Estimates for ideal, clean interfaces

Formula  Method  Remark  Work of separation [J/m²]
Pm-3m NdCd(100) on Pm-3m YZn(110)  ML-predicted r²SCAN+rVV10  -  1.96
Li(110) on YF3(111) (β-YF3 structure)  ML-predicted r²SCAN+rVV10  this method failed a lab check: a work of adhesion's change between two substrates  1.04
ScPt3(111) [Pm-3m] on a Ti3AlN(100) [Pm-3m] substrate  ML-predicted r²SCAN+rVV10  -  3.93
MoO2(010) [P21/c] on a CrB4(001) [Pnnm] substrate  ML-predicted r²SCAN+rVV10  -  2.84